Surrogate-model predictions

Crystal	Symmetry	Case	Theory	Remark	Result
gallium(III) nitride	-	F<sub>N</sub>-W<sub>Ga</sub> associate	ML-predicted HSE06	shallow levels aren't counted	E(+/0) - E<sub>VBM</sub> 2.87 eV
monoclinic hafnia	-	W<sub>Hf</sub>-W<sub>Hf</sub> associate	ML-estimated HSE06	shallow levels aren't counted	E(0/-) - E<sub>VBM</sub> 4.79 eV
carbon	Fd-3m	P<sub>C</sub>-Na<sub>i</sub> associate	ML-HSE06	shallow levels aren't counted	E(2+/+) - E<sub>VBM</sub> 3.24 eV
anatase TiO2	I41/amd	F on O's site next to interstitial Ni	ML-estimated HSE06	shallow levels aren't counted	E(3+/2+) - E<sub>VBM</sub> 2.27 eV
cubic Y2O3	Ia-3	Se on O's site next to interstitial F	ML-estimated HSE06	shallow levels aren't counted	E(4+/3+) - E<sub>VBM</sub> 0.03 eV
h-boron nitride	P6<sub>3</sub>/mmc	Si<sub>N</sub>-Y<sub>B</sub> associate	ML-estimated HSE06	shallow levels aren't counted	E(0/-) - E<sub>VBM</sub> 3.33 eV
α-aluminum oxide	R-3c	Fe<sub>Al</sub>-Ga<sub>Al</sub> associate	ML-predicted HSE06	shallow levels aren't counted	E(2-/3-) - E<sub>VBM</sub> 7.99 eV
beta-gallium(III) oxide	C2/m	S<sub>O</sub>-Be<sub>i</sub> associate	surrogate HSE06	shallow levels aren't counted	E(2+/0) - E<sub>VBM</sub> 4.01 eV